Output of a DFT surrogate for materials that may not exist (not first-principles results).

At the ML-r2SCAN+rVV10 level, Nb3W2Si3C (P63/mcm) shows a cohesive energy per atom of 7.11 eV/atom.
At the ML-r2SCAN level, YV2Co10 (R3m) shows a lightness (L*) of 82.3.
At the ML-r2SCAN level, La5RuIr2 (Cm, no. 8) shows an average volume per atom of 30.0 A^3/atom.
According to ML-r2SCAN, Sr6YTi3Co3P11 (R3m) has a solar absorptance α_s (opaque) of 60.0 %.
At the ML-r2SCAN+rVV10 shifted to the HSE06 gap level, Ba3YInS6 (R-3c, no. 167) shows an optical absorption edge at 1 μm⁻¹ (direct transitions only) of 3.55 eV.
At the ML-r2SCAN level, Pd2MgCr3 (P4/mmm, no. 123) shows a volume-normalized absorption cross section of a small nanosphere in water (400–700 nm) of 14.7 μm²/μm³.
According to ML-r2SCAN, CaAgPd4Au4 (F-43m, no. 216) has an estimated band gap including spin-orbit coupling of 0.00 eV.
At the ML-r2SCAN level, Zr5Co2Al4 (Pbam, no. 55) shows a ρλ along the worst axis of 98 ×10⁻¹⁶ Ω m².
According to ML-r2SCAN, Rb4Sr3Tl2Br8F4 (I4/mmm, no. 139) has an E(VB) − E(VB−1) of 0.075 eV.
According to ML-r2SCAN, a (010)-oriented surface of Ba3MoO6 (C2/m, no. 12) has a height of occupied surface states above the valence-band maximum (VBM) of 0.274 eV.
At the ML-r2SCAN level, BaAuMgAl2 (P4/nmm) shows an interband contribution to ε_2 at 1.5 eV of 19.3.
At the ML-r2SCAN shifted to the HSE06 gap level, FrOH·H2O (Amm2, no. 38) shows a RI (long-wavelength limit) of 1.581.
At the ML-r2SCAN level, Ta3Co2Au2 (I4/mmm, no. 139) shows an average volume per atom of 15.7 A^3/atom.
At the ML-r2SCAN+rVV10 shifted to the HSE06 gap level, TlBaBr3 (Pnma, no. 62) shows a birefringence at a wavelength of 589 nm of 0.029.
According to ML-r2SCAN, copper antimony diselenide (I-42d, no. 122) has a birefringence of 0.277.
At the ML-r2SCAN shifted to the HSE06 gap level, Be(BH4)2 (I4122, no. 98) shows a refractive index n in the crystallographic c direction at λ = 589 nm of 1.60.